Machine-learning estimates for known or invented materials (not simulated directly):

When N3SnTi6 (space group Cmcm) is calculated with ML-r2SCAN meta-GGA, the shear modulus G is 95 GPa.